Machine-learning estimates, not calculations

Ni2In3(01-11) [P-3m1]/V3B4(001) [Immm] interface by ML-estimated r2SCAN+rVV10 -> work of separation per unit area 3.8 J m⁻²
Ti3O(0001) [P-31c]/LaZn(111) [Pm-3m] interface by ML-estimated r2SCAN+rVV10 -> work of separation per unit area 2.84 J m⁻²
Pm-3m ScF3(110) on F-43m TiNiSn(110) by ML-estimated r2SCAN+rVV10 -> work of separation per unit area 1.1 J m⁻²
HfN(100) [Fm-3m]/VIr3(110) [Pm-3m] interface by ML-estimated r2SCAN+rVV10 -> work of separation per unit area 3.67 J m⁻²
InTe(111) [Fm-3m]/TiIr3(110) [Pm-3m] interface by ML-estimated r2SCAN+rVV10 -> work of separation per unit area 2.68 J m⁻²
Cu3Au(111) on NbSi2(0001) (C40 structure) by ML-estimated r2SCAN+rVV10 (remark: this method has passed no lab check, and failed one on pairs that react) -> interface separation energy 3.23 J m⁻²
MgBe2N2(0001) [P-3m1]/RbDyO2(0001) [R-3m] interface by ML-estimated r2SCAN+rVV10 -> work of separation per unit area 0.2 J m⁻²
TbHg(100) [Pm-3m]/Cu3Au(110) [Pm-3m] interface by ML-estimated r2SCAN+rVV10 -> work of separation per unit area 3.26 J m⁻²
K2SnCl6(100) [Fm-3m]/Ar(100) [Fm-3m] interface by ML-estimated r2SCAN+rVV10 -> work of separation per unit area 0.07 J m⁻²
TiAl(110) [P4/mmm]/Te(10-10) [P3121] interface by ML-estimated r2SCAN+rVV10 (remark: this method failed a lab check: work of separation) -> work of separation per unit area 2.22 J m⁻²
SrPd2(100) [Fd-3m]/Sr4P2O(001) [I4/mmm] interface by ML-estimated r2SCAN+rVV10 (remark: this method failed a lab check: work of separation) -> work of separation per unit area 1.53 J m⁻²
K(100) [Im-3m]/ZrB12(100) [Fm-3m] interface by ML-estimated r2SCAN+rVV10 -> work of separation per unit area 1.48 J m⁻²
BaGeO3(001) [P212121]/MgTe(10-10) [P63mc] interface by ML-estimated r2SCAN+rVV10 -> work of separation per unit area 0.69 J m⁻²
YTaO4(001) [P2/c]/Na3P(0001) [P63/mmc] interface by ML-estimated r2SCAN+rVV10 -> work of separation per unit area 0.52 J m⁻²
P-1 HfZrO4(001) [baddeleyite (001)] on Fm-3m LiCl(100) by ML-estimated r2SCAN+rVV10 -> work of separation per unit area 1.14 J m⁻²
Pt3Ge2(001) [Pnma]/HfS2(0001) [P-3m1] interface by ML-estimated r2SCAN+rVV10 (remark: this method failed a lab check: work of separation) -> work of separation per unit area 0.34 J m⁻²
SrRuO3(100) [Pnma]/Co2FeSi(110) [Fm-3m] interface by ML-estimated r2SCAN+rVV10 -> work of separation per unit area 3.45 J m⁻²
P213 PtAl(100) on Fm-3m NaF(100) by ML-estimated r2SCAN+rVV10 (remark: this method failed a lab check: work of separation) -> work of separation per unit area 0.6 J m⁻²
MgH2(101) [P42/mnm]/BeAl2O4(100) [Pnma] interface by ML-estimated r2SCAN+rVV10 -> work of separation per unit area 1.86 J m⁻²
TiSi2(010) [Cmcm]/Ni3Ge(110) [Pm-3m] interface by ML-estimated r2SCAN+rVV10 -> work of separation per unit area 5.1 J m⁻²
P63/mmc Ti2GaN(0001) on Fm-3m ThN(100) by ML-estimated r2SCAN+rVV10 -> work of separation per unit area 2.33 J m⁻²
Fm-3m Pt(110) on Fddd BaAu2P4(001) by ML-estimated r2SCAN+rVV10 (remark: this method failed a lab check: work of separation) -> work of separation per unit area 3.2 J m⁻²
NdGa2(0001) [P6/mmm]/MgO2H2(0001) [P-3m1] interface by ML-estimated r2SCAN+rVV10 (remark: this method failed a lab check: work of separation) -> work of separation per unit area 0.86 J m⁻²
MoO2(100) [P42/mnm]/Cu2SnTe3(101) [Imm2] interface by ML-estimated r2SCAN+rVV10 -> work of separation per unit area 0.55 J m⁻²